To the reader: each result here is what a machine-learned model estimates the named functional would give, not a calculation or measurement. Some random noise has been added.

The estimated r2SCAN+rVV10 work of separation after relaxation for Ni(111) on Pt-ended delafossite-type PtCoO2(0001) with an amount of N equivalent to 0.11 ML where the two meet (remark: this method has passed no lab check, and failed one on pairs that react) is 4.9 J/m².
In the case of the Mg(0001)-on-W-ended WC(0001) (tungsten carbide structure) interface carrying 6.1 atoms/nm² of F (remark: this method has passed no lab check, and failed one on pairs that react), the work of adhesion (energy per area to part the interface into relaxed surfaces, leaving the impurity where the energy is lower) from estimated r2SCAN+rVV10 is 2.3 J/m2.
Method: estimated r2SCAN; property: relaxed separation work (lower of the values for leaving the impurity on the film or on the substrate); structure: Ca(111) deposited over 2.1 atoms of C per square nanometre on Al-ended Ti2AlC(0001) (211 MAX structure) (remark: not checked against measurements); value: 1.7 J/m2.
Note that the estimated r2SCAN work of separation after relaxation for a layer of NiAl(110) on a substrate of rhombohedral perovskite-type LaAlO3(10-10) with H at 10.0 atoms per nm² sandwiched between them (remark: not checked against measurements) is about 0.6 J/m².
